According to ML-DFT (r2SCAN), the (0 1 0) facet of Ga2HfN5Ta [Pca21] has a VBM depth below vacuum of 5.80 eV.
According to ML-DFT (r2SCAN), the (1 0 0) facet of CdLa2O6Os [P213] has a VBM depth below vacuum of 3.48 eV.
According to ML-DFT (r2SCAN), the (11-20) facet of N4Zr3 [P63/m] has a VBM depth below vacuum of 5.04 eV.
At the ML-DFT (r2SCAN) level, the (1 1 0) facet of CuP2Ta [I-42d] shows a VBM depth below vacuum of 5.08 eV.
At the ML-r2SCAN+rVV10 level, the (0 0 1) facet of C18H7F5 [C2/c] shows a VBM depth below vacuum of 5.58 eV.
According to ML-DFT (r2SCAN), the (11-20) facet of CrO6TiU [P312] has a VBM depth below vacuum of 5.39 eV.
At the ML-r2SCAN+rVV10 level, the (01-11) surface of Ca4NH5 [P-3m1] shows a VBM depth below vacuum of 3.48 eV.
At the ML-r2SCAN+rVV10 level, the (1 1 1) facet of ordered Li2Mg0.5Zn0.5O2 [I-42m] shows a VBM depth below vacuum of 4.42 eV.